The following values are all machine-learning estimates of the named functional's results, rather than calculations or measurements. Some random noise has been added.

Evaluating the interface segregation energy for an extra vanadium atom between lattice sites at the junction of Na and SiGe(110) (remark: an idealized interface) with surrogate r2SCAN gives -1.0 eV.
Surrogate HSE06 predicts the stepwise interstitial binding energy for one Pd atom in an interstitial position added to a dopant-vacancy complex of composition Se3V in silicon (Si) (remark: all defects neutral) to be about 1.7 eV.
Note on Nb on Y's site next to Si on O's site in cubic Y2O3 (Ia-3): binding energy of the complex for neutral pair from neutral constituents (energy cost of separating the pair) with surrogate HSE06 is 2.8 eV.
For Bi at a site normally held by Ge where a-La0.6Al0.4O1.5 meets Ge(100) (remark: an idealized interface; a learned potential made the glass), surrogate r2SCAN gives the segregation energy (dopant energy at the best interface site minus that inside the semiconductor) as -0.71 eV.
The entry for a vacancy of O next to interstitial Nb in cubic Sc2O3 (Ia-3) records the surrogate HSE06 binding energy for neutral defects (> 0 is attractive) as 1.08 eV.
Surrogate r2SCAN puts the relaxed separation work (lower of the values for leaving the impurity on the film or on the substrate) for TiN(001)/LaAlO3(11-20) with B at a dose of 6.2e14 cm^-2 between film and substrate (remark: not checked against measurements) at 1.07 J/m².
Question: For Se on a host lattice site at the interface between Hf3Ge2 and Si(100) (remark: an idealized interface), what is the segregation energy (dopant energy at the best interface site minus that inside the semiconductor) in surrogate r2SCAN? Answer: -2.4 eV.
Within surrogate HSE06, the pairing energy (positive = bound) for neutral defects for a Cl dopant on an O site complexed with an Au dopant on a Si site (Cl_O–Au_Si) in Si2N2O (No. 36) comes to 5.9 eV.
With exchange and correlation described by surrogate r2SCAN, the relaxed work of separation (cost per unit area of detaching the film, with the impurity on the more favourable face) for a layer of CuAu(101) on a substrate of V2C(110) with a sheet density of 1.0e15 P atoms per cm² sandwiched between them (remark: not checked against measurements) is 0.94 J/m².
The predicted binding energy E_b (positive if bound) for neutral pair from neutral constituents for a complex of a substitutional Cl impurity at the O site and a Zr interstitial in hexagonal La₂O₃ (P3̄m1, #164), using surrogate HSE06, is -0.1 eV.
Method: surrogate r2SCAN; property: work of adhesion (energy per area to part the interface into relaxed surfaces, leaving the impurity where the energy is lower); structure: the Ag(001)/quartz-structured SiO2(0001) interface with Cl impurities at 9.7e14 cm⁻² (remark: not checked against measurements); value: 0.1 J/m².
Q: What is the surrogate r2SCAN work of separation (relaxed, with the impurity staying on whichever surface gives the lower energy) for Bi(0001) on TaN-terminated tungsten carbide-structured TaN(10-11) with 3.0 S atoms per square nanometre trapped beneath the film (remark: not checked against measurements)? A: about 0.3 J/m².
The surrogate HSE06 functional places the pair binding energy (energy cost of separating the pair) for neutral pair from neutral constituents for a F–Pd defect pair (F_Si–Pd_i) in Si-I at 2.86 eV.
Turning to the defect in silicon (Si) made by adding the Co_i defect to a monovacancy with two Sb substituted in its first shell (remark: all defects neutral), the surrogate HSE06 binding energy of the added interstitial amounts to 2.86 eV.
